| compound | method | remark | result |
|---|---|---|---|
| glassy AlHfTiOx (Al:Hf:Ti = 43:41:16) | ML-r2SCAN+rVV10 | a learned potential made the glass | E 149 GPa |
| bilayer V₂PdS₆ | ML-r2SCAN+rVV10 | this method failed a lab check | ideal work of separation 0.368 J m⁻² |